ML estimates for known or invented materials.

formula  method  remark  density (d) [g/cm3]
amorphous In-Ga-Te (23 at.% Ga and 21 at.% Te, balance In)  ML-r2SCAN+rVV10  a learned potential made the glass  6.17
glassy Hf₀.₇₇Ta₀.₁₃Si₀.₁O₀.₈₂₆N₀.₈₂₆  ML-r2SCAN+rVV10  a learned potential made the glass  9.41
amorphous Al30.6Zr11.4Sr3.7O17.9N36.4  ML-r2SCAN+rVV10  a learned potential made the glass  3.96
amorphous Ga63Ge25Sn12 oxide  ML-r2SCAN+rVV10  a learned potential made the glass  5.20
amorphous Si19.4Ba15.3Zr5.6O48.3N11.3  ML-r2SCAN+rVV10  a learned potential made the glass  4.30
amorphous Se-Ge-Te (28 at.% Ge and 19 at.% Te, balance Se)  ML-r2SCAN+rVV10  a learned potential made the glass  4.47
amorphous S-Sb-Te (24 at.% Sb and 11 at.% Te, balance S)  ML-r2SCAN+rVV10  a learned potential made the glass  3.82
amorphous Al62W26Y12 oxide  ML-r2SCAN+rVV10  a learned potential made the glass  4.70
amorphous Ta48Fe28B24  ML-r2SCAN  a learned potential made the glass  13.23
amorphous Si81W9P10 oxide  ML-r2SCAN+rVV10  a learned potential made the glass  2.67
amorphous zinc magnesium tin indium oxide (Zn0.38Mg0.24Sn0.21In0.17O1.295)  ML-r2SCAN+rVV10  a learned potential made the glass  5.66
Fe-Co-Zr glass (32 at.% Co and 9 at.% Zr, balance Fe)  ML-r2SCAN  a learned potential made the glass  7.90
amorphous Si64Co20Ge16 oxide  ML-r2SCAN+rVV10  a learned potential made the glass  2.81
amorphous Ta20.5La14.2O50.9N14.4  ML-r2SCAN+rVV10  a learned potential made the glass  7.60
amorphous zirconium silicon lanthanum oxide (Zr0.46Si0.39La0.15O1.925)  ML-r2SCAN+rVV10  a learned potential made the glass  4.44
amorphous indium tin tungsten oxide (In0.64Sn0.23W0.13O1.81)  ML-r2SCAN+rVV10  a learned potential made the glass  6.87